# Approximate values from a learned model for known or invented materials

When Cd1 Ge15 Ni15 Po1 Sb32 [P-4, tetragonal] is calculated with ML-HSEsol, the predicted band gap E$_{g}$ is 0.00 eV.
When a NbZn$_{3}$ contact to CdZnTe$_{2}$ (001) is calculated with ML-DFT (r2SCAN), the areal energy density of the interface is 0.99 J/m^2.
When the KTa$_{0.5}$Sb$_{0.5}$O$_{3}$/CaSnO$_{3}$ interface, (001) orientation, at the in-plane lattice constant of PbZr$_{0.25}$Hf$_{0.75}$O$_{3}$ is calculated with an ML model of a dielectric-dependent hybrid + SOC (remark: this method failed a lab check), the valence band lineup (KTa$_{0.5}$Sb$_{0.5}$O$_{3}$ measured from CaSnO$_{3}$) is 0.34 eV.
When a (110)-oriented Bi1 Hg1 N1 surface [P-1, triclinic] is calculated with ML-DFT (r2SCAN), the workfunction is 3.98 eV.